# Surrogate-model predictions for real and hypothetical materials (not simulated directly)

ScGe contact on c-BN(110); ML-r2SCAN; interfacial energy 2.3 J/m^2
YIr2 on Ge(111); ML-r2SCAN; interfacial energy 0.3 J/m^2
Nb3Pb contact on β-Ga2O3(001); ML-r2SCAN; interfacial energy -0.2 J/m^2
Cr3Si contact on InAs(110); ML-r2SCAN; interfacial energy 2.0 J/m^2
YIn3 on CdS(10-10); ML-r2SCAN; interfacial energy -0.6 J/m^2
Ti3Ir contact on H-terminated diamond(001); ML-r2SCAN; interfacial energy 2.2 J/m^2
SrVO3 contact on AlN(0001); ML-r2SCAN; interfacial energy -1.8 J/m^2
YPt3 contact on 4H-SiC(000-1); ML-r2SCAN; interfacial energy 0.9 J/m^2
Gd3Si5 contact on In2AsP(110); ML-r2SCAN; interfacial energy -0.1 J/m^2
VNi2 on Ge(111); ML-r2SCAN; interfacial energy 0.5 J/m^2
VB contact on GaSb(001); ML-r2SCAN; interfacial energy 2.2 J/m^2
Ni5Ga3 contact on c-BN(110); ML-r2SCAN; interfacial energy 3.7 J/m^2
CuAl contact on Cd2SeTe(001); ML-r2SCAN; interfacial energy 0.9 J/m^2
TiB2 contact on 3C-SiC(001); ML-r2SCAN; interfacial energy 2.7 J/m^2
Sn contact on c-BN(110); ML-r2SCAN; interfacial energy 3.4 J/m^2
ScRu contact on α-Ga2O3(0001); ML-r2SCAN; interfacial energy -2.0 J/m^2